Machine-learning estimates, not calculations

monoclinic HfO2 [P2_1/c], Cd_Hf-Se_O complex
functional: ML-HSE06
binding energy E_b for Cd_Hf′′ + Se_O^{×} → (Cd_Hf-Se_O)′′ (energy cost of separating the pair): 0.7 eV

4H-SiC, pair made of a Te substitutional on Si and a vanadium substitutional on Si
functional: surrogate HSE06
remark: shallow levels aren't counted
(+1/0) CTL above the VBM: 2.55 eV